Calculated results with some random noise added

1. ZnTe (space group F-43m), Cl_Te + V_Te complex carrying total charge +1, zinc-blende: approximate r2SCAN diffusion barrier (in all three dimensions) 1.86 eV
2. monoclinic HfO2, interstitial Fe [+3], unpaired electrons: 3: approximate r2SCAN (remark: If the spin changes on the way, to 5 unpaired electrons, the barrier in r2SCAN could be as low as 3.09 eV; If the spin changes on the way, to 5 unpaired electrons, the barrier in HSE06 could be as low as 2.86 eV) energy barrier for diffusion (excluding formation) (in all three dimensions) 3.85 eV
3. wurtzite GaN, Zn atom at an interstitial site, q = +2: approximate r2SCAN hopping barrier for long-range diffusion (within the (0 0 1) plane) 1.25 eV
4. fluorite CaF2, Si_Ca-V_Ca pair carrying total charge 0: approximate r2SCAN migration barrier (in all three dimensions) 1.43 eV
5. quartz-type GeO2, interstitial La atoms [+3]: approximate r2SCAN migration barrier (along [0 0 1]) 0.91 eV
6. Sc2O3 (space group Ia-3), Ca_int in the +2 charge state, bixbyite: approximate HSE06 migration energy (in all three dimensions) 2.61 eV
7. In2O3 (space group Ia-3), La_In–V_In pair [-3], bixbyite: approximate r2SCAN diffusion barrier (in all three dimensions) 2.56 eV
8. Al2O3 (space group R-3c), interstitial C atoms [+4], corundum: approximate r2SCAN (remark: r2SCAN's barrier changed by +0.65 eV from the smaller supercell to the larger, so it may not be converged in the cell's size) activation energy for migration (in all three dimensions) 4.57 eV